HfTi7Sn16O32 (I222) | ML-r²SCAN | c-axis hole effective mass 2.1 m0